- orthorhombic NaMg<sub>2</sub>InTe<sub>4</sub> (Pmn2<sub>1</sub>), (110)-oriented surface: ML-r2SCAN+rVV10 VBM depth below vacuum 5.74 eV
- monoclinic Ba<sub>2</sub>Sb<sub>2</sub>O<sub>5</sub> (P2<sub>1</sub>/m), (100)-oriented surface: ML-r²SCAN VBM depth below vacuum 5.26 eV
- UO3 (I41/amd), (001) surface: ML-r²SCAN VBM depth below vacuum 7.91 eV
- triclinic Th<sub>6</sub>CdTe<sub>9</sub>As<sub>2</sub>O<sub>39</sub> (P-1), (001)-oriented surface: ML-r2SCAN+rVV10 VBM depth below vacuum 6.43 eV
- monoclinic Pb<sub>2</sub>Al<sub>2</sub>S<sub>5</sub> (C2/m), (201)-oriented surface: ML-r²SCAN VBM depth below vacuum 5.66 eV
- orthorhombic FrTaTeO<sub>6</sub> (Imma), (101)-oriented surface: ML-r²SCAN VBM depth below vacuum 4.53 eV
- tetragonal Na<sub>5</sub>FeB<sub>2</sub>W<sub>2</sub>O<sub>14</sub> (I4<sub>1</sub>/a), (107)-oriented surface: ML-r²SCAN VBM depth below vacuum 5.68 eV
- Sr2GeO3 (P-3), (01-12) surface: ML-r2SCAN+U VBM depth below vacuum 3.94 eV